ML-r2SCAN meta-GGA predicts that rhombohedral Na2HAsO4 (R-3m) has a me* of 0.48 m_e. ML-r2SCAN meta-GGA predicts that PdSb2 on Ga2AsP(110) has an interfacial energy per unit area (γ_int) of 0.89 J/m2. ML-r²SCAN+rVV10 predicts that Pb (001) bonded to BaO-terminated BaZrO3 (001) (remark: this method failed a lab check) has a separation work of 0.44 J/m2. ML-HSE06+SOC predicts that the GaAsP (P content 12.5%)/AlGaAs (Al content 93.75%) interface on AlP(001) (remark: this method failed a lab check) has a conduction band offset ΔEc (positive if lower in GaAs0.875P0.125) of -0.44 eV. ML-HSE06 hybrid DFT gives the (10-10) face of hexagonal CdZn4Os2H13 (P63/mmc) (from the bulk band edges) an E_vac − E_VBM of 5.48 eV. ML-r2SCAN meta-GGA gives Cu2ZnSnS4 (I-4) a mean linear CTE at 300 K of 9.8 ×10⁻⁶ K⁻¹. ML-r²SCAN+rVV10 with HSE06 band edges predicts that the Bi (0001)/ML MoS2 junction (remark: this method failed a lab check) has a barrier height ΦBn of 0.18 eV. ML-r2SCAN meta-GGA gives Zr5CuTe3 (C2/m) an elastic shear modulus of 47.0 GPa. ML-r²SCAN+rVV10 predicts that amorphous SiN0.754 (mass density 2.651 g cm⁻³) (remark: a learned potential made the glass) has a Young's modulus E of 187 GPa. an ML model of the study of adsorption in HSE06+D4 (starting from r²SCAN+rVV10's structures) predicts that the (001) face of tetragonal Hf6ScRh2S12 (P-4m2) has an adsorption energy of hydrogen from HSE06 with the D4 dispersion correction of -0.17 eV. ML-r2SCAN meta-GGA predicts that CoCr on amorphous HfSiO4 with 7 O/nm² between them (remark: a learned potential made the glass) has a rigid work of separation of 1.28 J/m2. ML-r²SCAN+rVV10 gives monoclinic Ba2Cd3Pb2Cl14 (C2/m) a mh* of 3.9 m_e. ML-HSE06 hybrid DFT gives trigonal Rb3NaMo2O8 (P-3m1) an estimated band gap of 6.08 eV. ML-HSE06+SOC gives Si0.5625Ge0.4375/Si0.75Ge0.25 on Si(001) (remark: this method failed a lab check) a valence band offset ΔEv (positive if lower in Si0.75Ge0.25) of 0.19 eV. ML-RPBE gives the (20-1) surface of Mn3As2 (C2/m) an adsorption energy of atomic hydrogen at the GGA-RPBE level of 0.32 eV. ML-r2SCAN meta-GGA predicts that ScPd5As (P4/mmm) has a free-carrier plasma frequency of 3.01 eV. ML-r²SCAN and r²SCAN+rVV10 predicts that tetragonal TmAgTe2 (P-421m) has a low-frequency dielectric constant of 17.5. ML-r2SCAN meta-GGA gives the (001) surface of LaCoNiSi2 (I-4m2) a surface energy per unit area of 1.49 J/m2. ML-r2SCAN meta-GGA gives amorphous Se-Sb-Ge-As (30 at.% Sb, 11 at.% Ge and 3 at.% As, balance Se) (remark: a learned potential made the glass) a static dielectric constant ε0 of 20.3. ML-r²SCAN+rVV10 gives orthorhombic ScWAs3 (Pbcm) a free-carrier plasma frequency of 3.13 eV. ML-RPBE gives the (130) face of orthorhombic ScMoZn (Cmcm) a ΔE_ads(CO) at the RPBE level of -2.23 eV. ML-r²SCAN+rVV10 gives the (10-1) face of triclinic C8H5ClN2O6 (P-1) a surface energy per unit area of 0.16 J/m2. ML-r²SCAN+rVV10 predicts that monolayer PtSe2 on Sn(101) has an unrelaxed W_sep of 0.48 J/m2. ML-r2SCAN meta-GGA gives rhombohedral ZrTa2Ga2C2 (R-3m) an estimated band gap of 0.00 eV. ML-r2SCAN meta-GGA gives the (111) surface of Zr6InAl (Pm-3) a vacuum work function of 3.53 eV. ML-r²SCAN+rVV10 with HSE06 band edges predicts that a Br-for-S substitution in cubic Ho3ScS6 (Ia-3) (remark: further charges may be stable; 4f levels left out) has a (0/+1) CTL above the VBM of 2.70 eV. ML-r2SCAN meta-GGA gives an amorphous SiO2–HfO2 dielectric stack incorporating a layer of Cs–P–O with cation fractions of 75% Cs and 25% P (remark: a learned potential made the glass; this method failed a lab check; the HfO2 is largely crystalline) a threshold voltage shift of -1.812 V. ML-r2SCAN meta-GGA predicts that the (11-20) face of trigonal Ti3NbGa2 (P-3m1) has a vacuum work function of 4.43 eV. ML-r2SCAN meta-GGA predicts that K2Zn3O4 (P6/mmm) has a me* of 0.31 m_e. ML-HSE06 hybrid DFT gives hexagonal Na2TaNbSe4 (P-6m2) an estimated band gap of 0.92 eV. ML-r²SCAN+rVV10 predicts that cubic YH2 (110)/trigonal ZrSe2 (0001) (remark: this method failed a lab check) has an ideal work of separation (W_sep) of 1.38 J/m2. ML-r²SCAN+rVV10 predicts that CuPd(110) on ZrO2-ended BaZrO3(001) (cubic perovskite structure) (remark: this method failed a lab check) has a separation work of 1.33 J/m2.